Estimates, from a fitted model

# ML-estimated out-of-plane lattice constant [ångströms]; ML-estimated thermal conductivity [W/(cm K)]; ML-estimated melting temperature [kelvins]
ZrV6Si6 (P6/mmm), 6.69 0.108 2154
SrZnAsCl (P4/nmm, tetragonal), 10.90 0.0175 1334
Y2SrGe2 (P4/mbm, tetragonal), 6.69 0.0355 1873
TmGa2Co2 (I4/mmm, tetragonal), 9.96 0.200 1515
Zr0.2As0.8RuP (P-62m, hexagonal), 5.74 0.060 1622
Sr2CuW0.73Te0.27O6 (I4/m, tetragonal), 8.47 0.0239 1894
LiCo0.54In0.46O2 (R-3m, rhombohedral), 17.13 0.0480 1724
Zn0.42Ir0.58Te2 (P-3m1), 7.51 0.0227 1224
Ge2.94Si0.06Co (P4_2/mnm, tetragonal), 6.86 0.156 997
I3PrRb (P6_3/mmc, hexagonal), 10.29 0.0228 892
KAg2PSe4 (I-42m), 8.65 0.00472 888
EuCuSn3 (I4mm, tetragonal), 12.62 0.188 949
EuAl0.65Ga3.35 (I4/mmm, tetragonal), 10.91 0.161 1069
GaAs2 (P6_3/mmc, hexagonal), 10.91 0.067 1053
FeAg (P4/mmm, tetragonal), 4.737 0.54 1327
Tm4Mn4Ge7 (I4/mmm, tetragonal), 6.18 0.0332 1518
YSrHgO4 (I4/mmm), 16.24 0.0176 1625
Na3CaIrN3 (R-3, rhombohedral), 8.60 0.0406 1171
Ca2Tm3Mn3Si (P-62m, hexagonal), 6.11 0.0175 1299
CeNi8PdGe4 (I4/mcm, tetragonal), 8.18 0.089 1401
ScCdSn (P-62m, hexagonal), 4.333 0.051 1339
Ho0.8Y0.2 (P63/mmc), 7.98 0.093 1569
SmSeCl (R-3m, rhombohedral), 20.19 0.0179 1522
Li2Te3RhO9 (P6_3/m, hexagonal), 8.34 0.0151 1037